Q: What does ML-r2SCAN with HSE06 band edges give for N at the O position in RbZn2(HPO4)(PO4) (P-1) (in the growth regime where the defect forms most readily) (remark: further charges may be stable)?
A: The formation energy (EF = Eg/2) is 3.53 eV.

Task: estimate the ML-r2SCAN result for amorphous SiO2/HfO2 with a mixed-oxide dipole layer (75% Ba, 25% C) (remark: a learned potential made the glass; this method failed a lab check; the HfO2 is largely crystalline).
Answer: gate threshold voltage shift -1.288 V